Values estimated by a neural network for known or invented materials (not calculations)

[ML-r2SCAN+rVV10 and r2SCAN] In4SiAg2Te8 (space group I-4): m* (hole polaron) = 0.7 m₀
[ML-r2SCAN+rVV10 with HSE06 band edges] YSc2In3Se6 (space group C2/m), interstitial H, in the growth that favours it most (remark: further charges may be stable): defect formation energy at the valence band maximum (q = 0) = 1.6 eV
[ML-r2SCAN] Hf-Ir-Al compound Hf2Ir5Al (space group Pbam): unscreened free-carrier plasma energy ħω_p = 2.9 eV
[ML-r2SCAN] Sr2NiZn6Ga (space group R-3m): localised surface plasmon Q factor (−ε1/ε2) for 633 nm light = 0.3
[ML-r2SCAN] Nb4CAs2 (space group Pbam): cohesive energy with SOC = 6.2 eV atom⁻¹
[ML-r2SCAN] Tl2Pt3Zn4Ga (space group P-4m2): stiffness coefficient c13 = 88 GPa
[ML-r2SCAN] Zr6Hf2Si3GeO8 (space group P-1): imaginary part of the dielectric function at 633 nm = 12
[ML-r2SCAN] Hf4GaYN2 (hafnium gallium yttrium nitride) (space group P-6m2) (remark: probably metallic, and in good metals electrons carry most of the heat): minimum lattice thermal conductivity = 0.9 W/(m·K)
[ML-r2SCAN] Hf-Ti-Ni compound Hf3Ti3Ni2 (space group P4/mmm): reflectance at 633 nm = 60 %
[ML-r2SCAN shifted to the HSE06 gap+SOC] Lu2O2(O2) (space group Fmmm): photovoltaic efficiency limit of a 0.5 μm film from direct optical transitions = 0 %
[ML-r2SCAN with HSE06 band edges] Ca3Ga2N4 (calcium gallium nitride) (space group P-3m1), Ga_N, under the most favorable growth conditions for the defect (remark: further charges may be stable): defect formation energy at the valence band maximum (q = +1) = 3.4 eV
[ML-r2SCAN+rVV10] V2Zn2C (space group P63/mmc): net magnetic moment μ = 0.00 μ_B/atom